Predictions of a model fitted to DFT (not simulated directly).

At the ML-r2SCAN level, Mn₂Pd₉Cd (#123) shows a shear modulus G of 49 GPa.
According to ML-r2SCAN, Cs₄RhO₄ (#87) has a shear modulus G of 12.0 GPa.
At the ML-r2SCAN level, LaAl₃ (#194) shows a shear modulus G of 44.2 GPa.
At the ML-r2SCAN level, ordered Ti₂Sn₀.₅Si₀.₅C (#187) shows a shear modulus G of 112 GPa.
At the ML-r2SCAN level, Y₁₂Zr₆In₂Co₉Cu₃ (#25) shows a shear modulus G of 33.7 GPa.
At the ML-r2SCAN level, Zr₄AgZn₅ (#123) shows a shear modulus G of 41.6 GPa.
According to ML-r2SCAN, UFeTi4 (Pbam) has a shear modulus G of 56 GPa.
At the ML-r2SCAN level, ZrTmMo (Imma) shows a shear modulus G of 35.4 GPa.